* PtIrSnNi11Fe6 (Pm-3): ML-r²SCAN permittivity at 633 nm (ε1) -6.1
* Cu2Co3Zr (P6/mmm): ML-r²SCAN permittivity at 633 nm (ε1) -4.1
* IrTbSi (P6_3mc): ML-r²SCAN permittivity at 633 nm (ε1) 1.5
* TbCuSi (P63/mmc): ML-r²SCAN permittivity at 633 nm (ε1) -7.2
* Bi2Hf2Sc5 (Cmce): ML-r²SCAN permittivity at 633 nm (ε1) 2.2
* PdNi4Au (F-43m): ML-r²SCAN permittivity at 633 nm (ε1) -10.5
* Ir2Ni2BaSr (P-3m1): ML-r²SCAN permittivity at 633 nm (ε1) 1.9
* InZn3La2 (Pmm2): ML-r²SCAN permittivity at 633 nm (ε1) -3.6
* Sr2NiP3 (Fmmm): ML-r²SCAN permittivity at 633 nm (ε1) 6.7
* Sc2NiB2Zn (Ibam): ML-r²SCAN permittivity at 633 nm (ε1) -1.8
* Zr2ScSr (P-6m2): ML-r²SCAN permittivity at 633 nm (ε1) -1.8
* W6RaSe8 (R-3): ML-r²SCAN permittivity at 633 nm (ε1) 15.8
* ScTiCd4SnGa (P4/mmm): ML-r²SCAN permittivity at 633 nm (ε1) 1.1
* TaV2C2As2 (P-3m1): ML-r²SCAN permittivity at 633 nm (ε1) 2.9
* Lu4PSe3 (I4/mmm): ML-r²SCAN permittivity at 633 nm (ε1) -2.9
* CoTcHf2 (Fm-3m): ML-r²SCAN permittivity at 633 nm (ε1) 4.7